Values estimated by a neural network for possibly hypothetical materials (not calculations)

With ML-HSE06 + SOC, we obtain for ZnxCd1−xSe (x = 0.5)/Hg0.5625Cd0.4375S0.875Te0.125 (substrate: In0.4375Al0.5625As0.5P0.5(001)) (remark: this method failed a lab check) a conduction band offset of the second layer with respect to the first layer of -0.88 eV. With ML-HSE06 + SOC, we obtain for In0.375Al0.625As0.5625P0.4375/InxGa1−xP (x = 0.875) (substrate: InP(001)) (remark: this method failed a lab check) a conduction band offset of the second layer with respect to the first layer of -0.42 eV. With ML-HSE06 + SOC, we obtain for GaAs1−xSbx (x = 0.75)/AlSb (substrate: InP(001)) (remark: this method failed a lab check) a conduction band offset of the second layer with respect to the first layer of 0.17 eV. With ML-HSE06 + SOC, we obtain for InAs/In0.6875Al0.3125As0.375Sb0.625 on In0.625Al0.375As(001) (remark: this method failed a lab check) a conduction band offset of the second layer with respect to the first layer of 0.79 eV. With ML-HSE06 + SOC, we obtain for In0.75Al0.0625Ga0.1875As/Zn0.4375Mg0.5625Se on InP(001) (remark: this method failed a lab check) a conduction band offset of the second layer with respect to the first layer of 0.87 eV. With ML-HSE06 + SOC, we obtain for MgS1−xSex (x = 0.4375)/GaAs1−xSbx (x = 0.5) (substrate: GaAs0.5625P0.4375(110)) (remark: this method failed a lab check) a conduction band offset of the second layer with respect to the first layer of -0.29 eV. With ML-HSE06 + SOC, we obtain for In0.25Ga0.75As/Al0.5Ga0.5As on GaAs(001) (remark: this method failed a lab check) a conduction band offset of the second layer with respect to the first layer of 0.62 eV. With ML-HSE06 + SOC, we obtain for InxGa1−xSb (x = 0.0625)/GaAs1−xPx (x = 0.4375) (substrate: GaAs(001)) (remark: this method failed a lab check) a conduction band offset of the second layer with respect to the first layer of 0.15 eV. With ML-HSE06 + SOC, we obtain for In0.5625Al0.4375As0.6875P0.3125/Zn0.5625Cd0.4375Se on InP(001) (remark: this method failed a lab check) a conduction band offset of the second layer with respect to the first layer of -0.32 eV. Calculations on InxGa1−xP (x = 0.5)/HgxZn1−xSe (x = 0.125) (substrate: GaAs(001)) with ML-HSE06 + SOC (remark: this method failed a lab check) yield a conduction band offset of the second layer with respect to the first layer of -0.30 eV. Calculations on CdxZn1−xO (x = 0.0625)/In0.0625Al0.75Ga0.1875N (substrate: AlN(0001)) with ML-HSE06 + SOC (remark: this method failed a lab check) yield a conduction band offset of the second layer with respect to the first layer of 1.27 eV. With ML-HSE06 + SOC, we obtain for GaAs1−xSbx (x = 0.9375)/GaSb (substrate: InAs0.375P0.625(001)) (remark: this method failed a lab check) a conduction band offset of the second layer with respect to the first layer of 0.09 eV. With ML-HSE06 + SOC, we obtain for Al0.0625Ga0.9375As0.4375Sb0.5625/In0.3125Ga0.6875As0.5Sb0.5 on InAs(001) (remark: this method failed a lab check) a conduction band offset of the second layer with respect to the first layer of -0.16 eV. With ML-HSE06 + SOC, we obtain for Ge1−xSnx (x = 0.0625)/Si1−xGex (x = 0.46875) (substrate: InP(001)) (remark: this method failed a lab check) a conduction band offset of the second layer with respect to the first layer of -0.08 eV. Calculations on InxGa1−xAs (x = 0.3125)/MgS1−xSex (x = 0.8125) (substrate: InP(110)) with ML-HSE06 + SOC (remark: this method failed a lab check) yield a conduction band offset of the second layer with respect to the first layer of 1.04 eV. With ML-HSE06 + SOC, we obtain for InP1−xSbx (x = 0.125)/MgSe (substrate: GaSb(110)) (remark: this method failed a lab check) a conduction band offset of the second layer with respect to the first layer of 0.97 eV. With ML-HSE06 + SOC, we obtain for InxGa1−xAs (x = 0.125)/CdxMg1−xS (x = 0.625) (substrate: In0.375Ga0.625As(001)) (remark: this method failed a lab check) a conduction band offset of the second layer with respect to the first layer of 0.19 eV. With ML-HSE06 + SOC, we obtain for ZnTe/GaAs1−xSbx (x = 0.9375) (substrate: Zn0.125Cd0.875Se(001)) (remark: this method failed a lab check) a conduction band offset of the second layer with respect to the first layer of -0.64 eV. Calculations on CdTe/CdxMg1−xTe (x = 0.25) (substrate: InAs0.25Sb0.75(001)) with ML-HSE06 + SOC (remark: this method failed a lab check) yield a conduction band offset of the second layer with respect to the first layer of 0.70 eV. With ML-HSE06 + SOC, we obtain for InxAl1−xN (x = 0.25)/InxAl1−xN (x = 0.125) (substrate: GaN(10−10)) (remark: this method failed a lab check) a conduction band offset of the second layer with respect to the first layer of 0.48 eV. Calculations on InxGa1−xP (x = 0.5)/In0.1875Al0.8125As0.4375P0.5625 (substrate: InP(001)) with ML-HSE06 + SOC (remark: this method failed a lab check) yield a conduction band offset of the second layer with respect to the first layer of 0.04 eV. With ML-HSE06 + SOC, we obtain for Sn/AlP on GaAs(110) (remark: this method failed a lab check) a conduction band offset of the second layer with respect to the first layer of 0.04 eV. With ML-HSE06 + SOC, we obtain for Mg0.125Cd0.125Zn0.75O/AlxGa1−xN (x = 0.75) (substrate: GaN(0001)) (remark: this method failed a lab check) a conduction band offset of the second layer with respect to the first layer of 1.45 eV. Calculations on InAs0.1875P0.8125/In0.8125Al0.1875As on InP(001) with ML-HSE06 + SOC (remark: this method failed a lab check) yield a conduction band offset of the second layer with respect to the first layer of -0.12 eV.